Neural-network predictions for real and hypothetical materials.

We ran ML-r2SCAN+rVV10 with HSE06 band edges on orthorhombic CsCuO (110) covered by cubic titanium carbide (100) (remark: this method failed a lab check) and found that its n-SBH is 1.66 eV.
When the (2 1 0) face of Sn7RuW8O32 (C2) is calculated with ML-r²SCAN, the surface energy is 0.46 J m-2.